Machine-learning estimates, not calculations

Crystal & Space group & System & Functional & Remark & Result \\
\hline
2H-WSe2 & - & Sn-on-W substitution complexed with a H interstitial defect & estimated HSE06 & shallow levels aren't counted & (0/−1) acceptor level above the valence band 0.19 eV \\
4H-SiC & - & P-on-C substitution complexed with a Li interstitial defect & surrogate HSE06 & shallow levels aren't counted & (+2/0) transition level above the valence band 2.51 eV \\
diamond cubic Si & No. 227 & Cr interstitial defect complexed with a Fe interstitial defect & ML-HSE06 & shallow levels aren't counted & (+2/+1) double donor level above the valence band 0.43 eV \\
θ-Al2O3 & No. 12 & K-on-Al substitution complexed with a Ni interstitial defect & ML-estimated HSE06 & shallow levels aren't counted & (+2/+1) double donor level above the valence band 0.99 eV \\
2H-MoS2 & P63/mmc & Ni on Mo's site next to Si on S's site & ML-estimated HSE06 & shallow levels aren't counted & (−1/−2) double acceptor level above the valence band 1.14 eV \\
monoclinic HfO2 & No. 14 & C interstitial defect complexed with a Co interstitial defect & ML-HSE06 & shallow levels aren't counted & (+5/+3) transition level above the valence band 2.52 eV \\
HfZrO4 & Pc & Al on Zr's site next to Sc on Zr's site, an ordered alloy & estimated HSE06 & shallow levels aren't counted & (+1/0) donor level above the valence band 0.55 eV \\
wurtzite GaN & P63mc & Cd on Ga's site next to Ni on Ga's site & ML-HSE06 & shallow levels aren't counted & (+1/0) donor level above the valence band 0.15 eV \\
α-quartz GeO2 & - & B-on-Ge substitution complexed with a Mg-on-Ge substitution & surrogate HSE06 & shallow levels aren't counted & (0/−1) acceptor level above the valence band 2.13 eV \\
beta-Si3N4 & P63/m & Ta on Si's site next to interstitial O & ML-predicted HSE06 & shallow levels aren't counted & (−2/−3) triple acceptor level above the valence band 5.47 eV \\
monoclinic ZrO2 & No. 14 & As-on-O substitution complexed with a Ti-on-Zr substitution & surrogate HSE06 & shallow levels aren't counted & (+1/−1) transition level above the valence band 2.55 eV \\